formula  symmetry  case  functional  result
vanadium nitride  No. 225  (1 0 0) surface plane  ML-BEEF-vdW, on RPBE's structures  adsorption energy of H by BEEF-vdW 0.3 eV
GaNbGe  No. 63  (1 0 0) surface plane  ML-RPBE  adsorption energy of OH by RPBE -0.6 eV
HfSc4N4  No. 166  (01-12) surface plane  ML-BEEF-vdW, on RPBE's structures  adsorption energy of H by BEEF-vdW -0.9 eV
AlPtDy  No. 189  (11-21) surface plane  ML-r2SCAN meta-GGA  adsorption energy of F by r2SCAN -2.7 eV
Pt4BaSr3  No. 6  (0 0 1) surface plane  ML-RPBE  adsorption energy of C by RPBE 3.3 eV
Ca2CAg  No. 166  (01-12) surface plane  ML-r2SCAN meta-GGA  adsorption energy of H by r2SCAN -0.7 eV
Hf2V3Si  R-3m  (10-11) surface  ML-RPBE  adsorption energy of CH3 by RPBE -0.1 eV
LaCoB4  Pbam  (201) surface  ML-RPBE  adsorption energy of C by RPBE 1.8 eV
SrY2O4  Pnma  (211) surface  an ML model of the study of adsorption in HSE06 (starting from r2SCAN's structures)  adsorption energy of F by HSE06 -0.3 eV
Ru2CaO5  No. 55  (0 4 1) surface plane  an ML model of the study of adsorption in HSE06+D4 (starting from r2SCAN's structures)  adsorption energy of CO by HSE06+D4 -2.1 eV
ZrHfB3  No. 63  (1 0 0) surface plane  ML-RPBE  adsorption energy of H by RPBE -1.1 eV
Ru2NiCu9S10  No. 13  (1 0 -1) surface plane  ML-r2SCAN meta-GGA  adsorption energy of H by r2SCAN -0.2 eV
CoGa2  Immm  (121) surface  ML-RPBE  adsorption energy of N by RPBE 0.5 eV
Y6Ag2Pt5  R3m  (11-20) surface  an ML model of the study of adsorption in HSE06+D4 (starting from r2SCAN's structures)  adsorption energy of H by HSE06+D4 -0.8 eV
Hf4BC2  Cmcm  (130) surface  ML-r2SCAN meta-GGA  adsorption energy of H by r2SCAN -1.5 eV
Co2Y4B3  No. 10  (0 0 1) surface plane  ML-RPBE  adsorption energy of H by RPBE -0.8 eV
platinum monobismuthide  No. 166  (0001) surface plane  ML-RPBE  adsorption energy of CO by RPBE -0.4 eV
U2Si21B6  Fm-3m  (100) surface  ML-r2SCAN meta-GGA  adsorption energy of Cl by r2SCAN -1.7 eV
Ni2Ti2Y5Te6Se7  No. 187  (30-31) surface plane  ML-RPBE  adsorption energy of H by RPBE -0.2 eV
V3Th6Te3C4Se3  No. 166  (10-11) surface plane  an ML model of the study of adsorption in HSE06 (starting from r2SCAN's structures)  adsorption energy of F by HSE06 -2.5 eV
Ba2PdPt  R3m  (0001) surface  ML-r2SCAN meta-GGA  adsorption energy of CO by r2SCAN -0.7 eV
Al3ZnCu6  No. 11  (1 0 1) surface plane  ML-RPBE  adsorption energy of Cl by RPBE -0.9 eV
Sn3CuNb5  No. 193  (10-12) surface plane  ML-RPBE  adsorption energy of H by RPBE -0.9 eV
LiV  No. 51  (0 0 1) surface plane  ML-RPBE  adsorption energy of H by RPBE -0.3 eV
potassium tetracyanoplatinate(II)  No. 56  (0 1 0) surface plane  an ML model of the study of adsorption in HSE06+D4 (starting from r2SCAN+rVV10's structures)  adsorption energy of O by HSE06+D4 2.8 eV
Sn3Zn2Ba2  No. 63  (1 1 0) surface plane  ML-RPBE  adsorption energy of H by RPBE 0.0 eV
Pb4Ba3Ge2  No. 164  (0001) surface plane  ML-r2SCAN meta-GGA  adsorption energy of H2O by r2SCAN -0.7 eV
RuCoCaB2  No. 119  (1 1 4) surface plane  ML-RPBE  adsorption energy of N by RPBE -0.9 eV
Nb2N  Pbcn  (111) surface  ML-r2SCAN meta-GGA  adsorption energy of H by r2SCAN -1.2 eV
HfNbTa14  No. 65  (0 0 1) surface plane  ML-RPBE  adsorption energy of OH by RPBE -1.7 eV
Mn3Pt2Ga  No. 12  (1 1 -3) surface plane  ML-BEEF-vdW, on RPBE's structures  adsorption energy of H by BEEF-vdW -0.3 eV
cubic strontium nickel molybdate  -  (1 1 0) surface plane  an ML model of the study of adsorption in HSE06 (starting from r2SCAN's structures)  adsorption energy of H by HSE06 -0.7 eV